Estimates, from a fitted model

For each compound: ML-estimated bulk modulus K [GPa]; ML-estimated θ_D [K]; ML-estimated volume per atom [Å³]; ML-estimated formation enthalpy [eV/atom]
Sc₂Te 70 300 23.3 -0.99
Ge4P3 (space group R3m) 53 370 19.94 -0.11
ordered ZnSi₀.₅Sn₀.₅Sb₂ 57 260 28.9 -0.08
GeCu 100 330 15.12 0.00
CeMnAu₅ 120 170 19.07 -0.44
Zn₂.₉₉Y₀.₀₁Sb₂ 51 210 23.8 -0.12
GdO₂ 160 400 13.23 -3.28
Zn₂SiAg₂O₅ 100 290 13.32 -1.68
Sr(FeP₃)₄ 150 650 14.18 -0.53
W₆N₅ 390 470 10.57 -0.27
Ir₀.₈₆Os₀.₁₄ 350 410 14.13 0.00
V0.73Cr0.27 180 420 13.28 -0.03
CrRhNi 200 440 12.54 -0.07
NdP0.25As0.75 80 300 26.3 -1.67
Au0.06Pd0.94Te2 64 210 24.1 -0.30
Ge₀.₇₅Sn₀.₂₅O₂ 230 660 10.07 -1.96
ON3 8 210 13.73 0.37
Zr₃Cd₄Cu₄ 100 270 17.67 -0.21
AsH₅NO₄ 21 320 9.67 -0.91
Li₂OsO₄ 69 400 9.93 -1.66
V4B3N4 280 920 8.27 -1.02
Ce₂Ga₂SeO₉ 110 390 13.70 -2.53
EuPd₃B₀.₄₀₈Si₀.₀₇₂ 130 220 16.53 -0.69
NH₄V₄O₆I 72 380 11.39 -1.73
Gd₇Rh₃ (space group P6₃mc, No. 186) 58 170 26.1 -0.58
ZrW₁.₉₈S₀.₀₂O₈ 80 320 17.40 -2.60
Mn3Cd1.9Ca0.1O8 170 440 11.20 -1.80
RbCeF₅ 25 220 17.39 -3.72
Ag₁.₀₈Mn₀.₈₅₅₆Mg₀.₀₇₄₄As₀.₉₉ 70 210 18.10 -0.14
K(HfSb₃)₄ 64 220 26.5 -0.46
Ca₂CdO₄ 110 420 13.61 -2.31
B₀.₆₇C₀.₆N₀.₄ (space group F4̄3m, No. 216) 390 1800 6.08 -0.62